At the ML-DFT-r2SCAN level, a dilute Ca solute in Rh [Fm-3m] shows a heat of solution ΔH_sol from the pure element of 0.47 eV.
According to ML-DFT-r2SCAN, a dilute Bi solute in W [Pm-3n] has a heat of solution ΔH_sol from the pure element of 3.85 eV.